Calculated results with some random noise added

| Compound | Symmetry | Case | Theory | Remark | Result |
|---|---|---|---|---|---|
| wurtzite AlN | P63mc | Ca on Al's site next to Hf on Al's site | approximate HSE06 | - | pairing energy for (Ca_{Al}–Hf_{Al}) (q = +1) from Ca_{Al} (q = 0) + Hf_{Al} (q = +1) (energy released on pairing) -0.05 eV |
| alpha-quartz silica | - | boron-aluminum pair (BSi–AlSi) | approximate HSE06 | the host may rearrange around Al_Si–B_Si(+1) | pairing energy for (Al_{Si}–B_{Si}) (q = +1) from Al_{Si} (q = 0) + B_{Si} (q = +1) (energy released on pairing) 1.62 eV |
| θ-Al2O3 | C2/m | Ga on Al's site next to a vacancy of O | approximate HSE06 | - | (2−/1−) thermodynamic transition level above the valence band edge 6.85 eV |
| beta-gallium oxide | C2/m | vacancy-zirconium pair (VO–ZrGa) | approximate HSE06 | - | (0/1+) thermodynamic transition level above the valence band edge 3.91 eV |